Surrogate-model predictions.

crystal; symmetry; theory; predicted bandgap energy [eV]
Hf3Yb4O12; No. 146; ML-HSE06; 4.66
InYO3; No. 24; ML-HSE06; 3.82
Al2BiLaO6; No. 26; ML-HSE06; 4.47
ScTlNH2O2Cl; No. 11; ML-HSE06+D3; 3.52
Tl2Li2TiAs4; C2; ML-HSE06; 1.06
ZrAg2Cs2Se4; No. 21; ML-HSE06; 2.70
Na5AcMo4O16; I41/a; ML-HSE06; 5.62
LuKRb2Cl6; No. 123; ML-HSE06; 6.03